Machine-learning estimates, not calculations

{"compound": "tetragonal zirconium(IV) oxide", "space_group": "#137", "system": "interstitial ruthenium (Ru_i) diffusion, q=+2", "method": "ML-r2SCAN", "migration barrier [eV]": 2.89}
{"compound": "anatase titanium(IV) oxide", "space_group": "#141", "system": "V_O-mediated As_O diffusion, q=-1", "method": "ML-predicted HSE06", "migration barrier [eV]": 3.01}
{"compound": "rhombohedral lithium metatantalate", "space_group": "#161", "system": "interstitial vanadium diffusion, q=+2", "method": "surrogate r2SCAN", "migration barrier [eV]": 2.3}
{"compound": "bixbyite yttrium sesquioxide", "space_group": "#206", "system": "interstitial cobalt (Co_i) diffusion, q=0", "method": "ML-estimated HSE06", "migration barrier [eV]": 0.88}
{"compound": "bixbyite diindium trioxide", "space_group": "#206", "system": "interstitial hydrogen (H_i) diffusion, q=+1", "method": "surrogate r2SCAN", "migration barrier [eV]": 0.87}
{"compound": "bulk 2H-tungsten(IV) selenide", "space_group": "#194", "system": "interstitial iron (Fe_i) diffusion, q=0", "method": "ML-predicted r2SCAN", "migration barrier [eV]": 0.84}
{"compound": "HfSiO4", "space_group": "I41/amd", "system": "I migration by the vacancy mechanism, zircon-type, on O's site, paired with a vacancy of O, charge +3", "method": "estimated HSE06", "migration barrier [eV]": 3.39}
{"compound": "GaSb", "space_group": "F-43m", "system": "Ti migration by the interstitial mechanism, zinc-blende, charge 0", "method": "surrogate r2SCAN", "migration barrier [eV]": 0.95}
{"compound": "rock salt titanium(III) nitride", "space_group": "#225", "system": "V_Ti-mediated P_Ti diffusion", "method": "surrogate r2SCAN", "migration barrier [eV]": 3.68}
{"compound": "4H-carborundum", "space_group": "#186", "system": "interstitial nitrogen (N_i) diffusion, q=+2", "method": "ML-predicted HSE06", "migration barrier [eV]": 2.48}
{"compound": "zinc blende ZnSe", "space_group": "#216", "system": "interstitial tin (Sn_i) diffusion, q=+1", "method": "ML-estimated r2SCAN", "migration barrier [eV]": 0.79}
{"compound": "zinc blende ZnTe", "space_group": "#216", "system": "interstitial tungsten (W_i) diffusion, q=+1", "method": "ML-predicted r2SCAN", "migration barrier [eV]": 1.06}
{"compound": "wurtzite beryllium monoxide", "space_group": "#186", "system": "V_O-mediated I_O diffusion, q=+1", "method": "surrogate r2SCAN", "migration barrier [eV]": 5.02}
{"compound": "garnet Y3Al5O12", "space_group": "#230", "system": "interstitial gallium (Ga_i) diffusion, q=-1", "method": "ML-estimated HSE06", "migration barrier [eV]": 0.67}